These calculated values have been blurred a little, so none is exact.

System: the F<sub>O</sub>–Sr<sub>Hf</sub> center in ferroelectric orthorhombic HfO<sub>2</sub>; functional: approximate r2SCAN meta-GGA; lowest energy found relative to the nearest pair (charge -1, 4.75 Å apart): 0.45 eV.
Turning to C on O's site next to La on Hf's site in HfZrO4 (Pc, an ordered alloy), the approximate r2SCAN meta-GGA lowest energy found relative to the nearest pair (charge -3, 4.24 Å apart) amounts to -0.32 eV.
For the lowest energy found relative to the nearest pair (charge -1, 4.49 Å apart) for Cl on O's site next to Li on Ga's site in β-Ga2O3 (C2/m), the approximate r2SCAN meta-GGA value is 1.34 eV.
Using approximate r2SCAN meta-GGA, we find that the lowest energy found relative to the nearest pair (charge 0, 2.52 Å apart) for Mg on C's site next to O on C's site in C (Fd-3m) is about 4.45 eV.
The short answer is that the approximate r2SCAN meta-GGA lowest energy found relative to the nearest pair (charge -4, 4.92 Å apart) for the Ba<sub>Hf</sub>–C<sub>O</sub> center in monoclinic HfO<sub>2</sub> (P2<sub>1</sub>/c, No. 14) is about -1.1 eV.
Turning to Sr on Hf's site next to Ti on Hf's site in monoclinic HfO2 (P21/c), the approximate r2SCAN meta-GGA lowest energy found relative to the nearest pair (charge -2, 4.54 Å apart) amounts to 0.24 eV.
We report the approximate r2SCAN meta-GGA lowest energy found relative to the nearest pair (charge -3, 4.56 Å apart) for La on Zr's site next to Sr on Zr's site in monoclinic ZrO2 (P21/c) as -0.1 eV.
Estimated lowest energy found relative to the nearest pair (charge -3, 4.45 Å apart) for the C<sub>O</sub>–In<sub>Hf</sub> center in monoclinic HfO<sub>2</sub> (approximate r2SCAN meta-GGA): 0.35 eV.
Note that the approximate r2SCAN meta-GGA lowest energy found relative to the nearest pair (charge 0, 4.01 Å apart) for Ga on Ge's site next to P on Ge's site in diamond-cubic Ge (Fd-3m) is about 0.3 eV.
